Estimates, from a fitted model

# ML-estimated Debye temperature θ_D [K]; ML-estimated melting point [K]; ML-estimated bulk modulus [gigapascals]; ML-estimated shear modulus [GPa]
Bi₃Pt is 138 811 72 20.1
CeGa2Pd5 is 256 1414 129 45.0
RuCoGa6 is 362 1117 104 65
Sb₃Os is 268 1415 110 63
La₇Pt₃ is 161 1340 47.2 15.8
Ba₂SrCo₂Si₂Ge is 232 1284 45.1 24.7
ZrSCl is 251 1263 33.4 22.4
Ga₄Te₅ is 188 1007 29.7 15.9
Mg(MnBi)₆ is 172 934 42.3 21.1
Mo₁₁Ni is 420 2245 267 103
Ba₂N₄Rh is 266 1314 64 27.7
EuLi₅ is 205 507 12.5 5.0
BaI₂(H₂S)₂ is 140 552 13.6 6.5
hexagonal DyCu₆Ge₆ (P6/mmm) is 352 1130 111 57
Ca₂Mn₂CuAs₂O₂ is 281 1492 68 43.3
Pr2Pt2Pb is 188 1710 92 33.2